Estimates for ideal, clean interfaces

We ran ML-r²SCAN+rVV10 on P6/mmm MgB2 (10-11)/F-43m TbNiSb (110) (remark: this method failed a lab check: work of separation) and found that its W_sep is 2 J/m^2.
When Fm-3m Cu (110)/Pm-3m BaSnO3 (110) is calculated with ML-r²SCAN+rVV10 (remark: this method failed a lab check: work of separation), the W_sep is 1.6 J/m^2.
When Fd-3m YIr2 (111)/R-3m CaCN2 (01-12) is calculated with ML-r²SCAN+rVV10 (remark: this method failed a lab check: work of separation), the W_sep is 1.2 J/m^2.
We ran ML-r²SCAN+rVV10 on F-43m AlSb (110)/Fm-3m PbSe (111) and found that its W_sep is 0.4 J/m^2.
We ran ML-r²SCAN+rVV10 on Be(0001) on V-ended VB2(0001) (aluminium diboride structure) (remark: this method has passed no lab check, and failed one on pairs that react) and found that its W_sep is 4.8 J/m^2.
When Pm-3m VRh3 (111)/P63/mmc Ti2AlC (0001) is calculated with ML-r²SCAN+rVV10, the W_sep is 5.3 J/m^2.
We ran ML-r²SCAN+rVV10 on Pnma PdSi (101)/P4/mmm NbRu (101) and found that its W_sep is 3.5 J/m^2.
We ran ML-r²SCAN+rVV10 on P213 CoSi (111)/P21/m Pt6Si5 (001) and found that its W_sep is 4 J/m^2.
When P6/mmm SrAg5(0001) on Fm-3m AcH2(111) is calculated with ML-r²SCAN+rVV10, the W_sep is 1.5 J/m^2.
When Pm-3m LiTl (100)/Fm-3m ThN (111) is calculated with ML-r²SCAN+rVV10, the W_sep is 1.9 J/m^2.
When CuPd (110)/MgB-terminated MgB2 (10−14) (aluminium diboride structure) is calculated with ML-r²SCAN+rVV10 (remark: this method has passed no lab check, and failed one on pairs that react), the W_sep is 3.2 J/m^2.
When Fm-3m CaSe (100)/Im-3 IrP3 (100) is calculated with ML-r²SCAN+rVV10, the W_sep is 0.5 J/m^2.
We ran ML-r²SCAN+rVV10 on Immm V3B4 (001)/P-3m1 Ta2C (01-11) and found that its W_sep is 5.4 J/m^2.
When Pm-3m CoAl (110)/P21/m HfTe3 (001) is calculated with ML-r²SCAN+rVV10, the W_sep is 1.8 J/m^2.
We ran ML-r²SCAN+rVV10 on Pm-3m HfRu (110)/Pna21 ZnGeN2 (010) (remark: this method failed a lab check: work of separation) and found that its W_sep is 3.1 J/m^2.
We ran ML-r²SCAN+rVV10 on P-6m2 MoP (10-11)/P21/m HfS3 (001) (remark: this method failed a lab check: work of separation) and found that its W_sep is 1.2 J/m^2.
We ran ML-r²SCAN+rVV10 on Mg(0001) on BN(110) (zinc blende structure) (remark: this method failed its lab check) and found that its W_sep is 0.8 J/m^2.
When P21/c ZnAs2 (100)/I4/mmm BaO2 (001) is calculated with ML-r²SCAN+rVV10, the W_sep is 1.1 J/m^2.
We ran ML-r²SCAN+rVV10 on Sn (100)/LaAlO3 (10−10) (rhombohedral perovskite structure) (remark: this method failed a lab check: a work of adhesion's change between two substrates) and found that its W_sep is 0.7 J/m^2.
When Fm-3m Al (110)/I4/mcm TlInSe2 (100) is calculated with ML-r²SCAN+rVV10 (remark: this method failed a lab check: work of separation), the W_sep is 0.5 J/m^2.
When P4/nmm ZrSiSe (001)/Fd-3m ZnGa2O4 (100) is calculated with ML-r²SCAN+rVV10 (remark: this method failed a lab check: work of separation), the W_sep is 1 J/m^2.
When CoAl(110) on HfC(110) (rock salt structure) is calculated with ML-r²SCAN+rVV10 (remark: this method has passed no lab check, and failed one on pairs that react), the W_sep is 4 J/m^2.
We ran ML-r²SCAN+rVV10 on P63/mmc WSe2(0001) on R-3 MnTiO3(0001) and found that its W_sep is 0.5 J/m^2.
We ran ML-r²SCAN+rVV10 on Im-3m Cr (110)/Fm-3m Rh2P (100) and found that its W_sep is 5.2 J/m^2.
When Fd-3m SrPd2(100) on P4/nmm ZrS(001) is calculated with ML-r²SCAN+rVV10, the W_sep is 1.4 J/m^2.
We ran ML-r²SCAN+rVV10 on Fm-3m Pt(110) on Fd-3m SrPd2(111) and found that its W_sep is 3 J/m^2.
When C2/m Sr2Ru3O10 (10-1)/Pa-3 RuS2 (100) is calculated with ML-r²SCAN+rVV10 (remark: this method failed a lab check: work of separation), the W_sep is 1.6 J/m^2.
We ran ML-r²SCAN+rVV10 on P-3m1 Sc2C(0001) on Pm-3m FeNi3(111) and found that its W_sep is 4 J/m^2.
We ran ML-r²SCAN+rVV10 on Pm-3m MgPd (110)/P6/mmm MgB2 (10-11) and found that its W_sep is 2.4 J/m^2.
When R-3 Y6WO12 (11-20)/R-3m RbHoO2 (10-14) is calculated with ML-r²SCAN+rVV10, the W_sep is 1.1 J/m^2.
We ran ML-r²SCAN+rVV10 on Im-3m K(110) on I-42m NiSi3P4(102) (remark: this method failed a lab check: work of separation) and found that its W_sep is 1.2 J/m^2.
When F-43m BN (110)/P4/mmm K2PdCl4 (201) is calculated with ML-r²SCAN+rVV10, the W_sep is 0.4 J/m^2.